Output of a DFT surrogate for known or invented materials (not first-principles results)

Ge2LaPtSr (C2/m), V_Pt^{0}, Pt-rich by ML-r2SCAN => formation enthalpy 2.29 eV
melt-quenched amorphous silicon aluminum strontium oxide (Al/(Si+Al+Sr) = 0.2, Sr/(Si+Al+Sr) = 0.14) by ML-r2SCAN+rVV10 (remark: a learned potential made the glass) => formation energy -3.09 eV atom⁻¹
Cmcm SrSn(001) on I4/mmm Li2CN2(101) by ML-r2SCAN+rVV10 (remark: this method failed a lab check) => interface separation energy 0.50 J m-2
AlSe2Ta3 (P6_3/mmc) by ML-r2SCAN => estimated energy gap 0.00 eV
amorphous Zr57Si34Hf9 oxide by ML-r2SCAN+rVV10 (remark: a learned potential made the glass) => E-modulus 108 GPa
melt-quenched amorphous SiAlBSrON (28.1 at.% Si, 6.9 at.% Al, 3.3 at.% B, 2.4 at.% Sr, 29.6 at.% O and 29.6 at.% N) by ML-r2SCAN+rVV10 (remark: a learned potential made the glass) => E-modulus 144 GPa
Fe(110) in contact with FeB-type TiSi(210) by ML-r2SCAN+rVV10 (remark: this method failed a lab check) => work of interfacial separation per unit area 3.79 J m-2
melt-quenched amorphous AlTaON (26.7 at.% Al, 12.6 at.% Ta, 39.5 at.% O and 21.3 at.% N) by ML-HSE06 (remark: a learned potential made the glass) => estimated band gap (tail states included) 3.61 eV